According to ML-r²SCAN+rVV10, Zn0.66Hf0.34OxNy glass (N/(N+O) = 0.5) (remark: a learned potential made the glass) has a density of 7.46 g/cm³.
At the ML-r²SCAN level, an isolated Sr impurity in fcc vanadium metal shows a heat of solution from its element of 4.72 eV.
At the ML-r²SCAN level, a SnGd3(0 0 1) slab (#62) shows a surface energy of 0.98 J/m2.
At the ML-r²SCAN level, Mg and Nb on each other's sites in Mg2NbN3 (Ama2) (charge: 0) shows an energy to exchange two nearby atoms of 1.63 eV.
At the ML-r²SCAN level, RuGaGdO6 (#102) shows a hole mass of 4.4 m_e.
According to ML-HSE06, an aluminum-on-mercury antisite in AlHgSbS (#160) (remark: further charges may be stable) has a transition level above valence band (+1/0) of 0.56 eV.
According to ML-r²SCAN, CoVN (#11) has a predicted band gap of 0.00 eV.
At the ML-r²SCAN+rVV10 level, amorphous P23Sb68S9 (remark: a learned potential made the glass) shows a Young's modulus of 32.1 GPa.
At the ML-r²SCAN level, Al4InCuS8 (#216) shows a bulk modulus of 92 GPa.
According to ML-r²SCAN+rVV10 with HSE06 band edges, SrSn (010) [Cmcm]/AgLaOS (001) [P4/nmm] (remark: this method failed a lab check) has an electron barrier of 0.53 eV.
According to ML-r²SCAN, an YLu5N4(0001) slab (#166) has a surface energy of 1.32 J/m2.
At the ML-r²SCAN+rVV10 level, double-layer HfTe2 (remark: this method failed a lab check) shows a work of separation of 0.310 J/m².
At the ML-r²SCAN level, HfAgGa2 (P4/mmm) shows a bulk modulus of 118 GPa.
According to ML-r²SCAN, In0.52Al0.3Ga0.14Y0.04O1.5 glass (remark: a learned potential made the glass) has a static dielectric constant of 13.3.
At the ML-HSE06 level, KCu2GeB2S6 (P-3) shows a static dielectric constant of 8.6.
According to ML-HSE06 + SOC, the InAs/InAlSb (In content 56.25%) interface on a (001) InAs substrate (remark: this method failed a lab check) has an electron barrier from the first layer into the second of 1.24 eV.
At the ML-r²SCAN level, Al3Zr in contact with amorphous ZrO2 (remark: a learned potential made the glass) shows a unrelaxed work of separation of 2.10 J/m².
According to ML-r²SCAN, Bi4Ca2BaB2O12 (#15) has a bulk modulus of 60 GPa.
At the ML-RPBE level, an In8PbO8(1 0 0) slab (#225) shows an adsorption energy of O by RPBE of 1.84 eV.
According to ML-r²SCAN, a Ru2SSi(1 1 0) slab (#225) has a surface energy of 0.99 J/m2.
At the ML-r²SCAN level, glassy B33Fe58Zr9 (remark: a learned potential made the glass) shows a density of 6.96 g/cm³.
According to ML-r²SCAN, an Au16Pd3AgCa2(0 0 1) slab (#99) has a surface energy of 0.88 J/m2.
According to ML-r²SCAN, B0.69Ta0.31O1.81 glass (remark: a learned potential made the glass) has a static dielectric constant of 7.9.
At the ML-r²SCAN+rVV10 level, the (112) surface of Rb2CaYbSb2 (P-4m2) shows a surface energy of 0.48 J/m2.